Surrogate-model predictions

compound	space group	system	functional	result
zinc-blende SiGe	F-43m	gallium at a silicon site paired with a Na_i interstitial, an ordered alloy	ML-HSE06	stabilization energy of the pair in Ga_Si(-1) + Na_i(+1) → Ga_Si–Na_i(0) 0.44 eV
beta-Ga2O3	-	V_O defect and an extra Na atom between lattice sites side by side	ML-HSE06	defect-pair binding energy for v_O(0) + Na_i(+1) → v_O–Na_i(+1) 0.16 eV
InGaZnO4	P2/m	F_i defect paired with substitutional Nb on the Zn site at nearest-neighbour distance, an ordered alloy	ML-HSE06	energy released by the reaction Nb_Zn(+3) + F_i(-1) → Nb_Zn–F_i(+2) 1.31 eV
fluorite CaF2	-	first-neighbour pair formed by an extra C atom between lattice sites and the Ta_Ca substitutional defect	ML-predicted HSE06	pair binding energy at total charge +4 -0.7 eV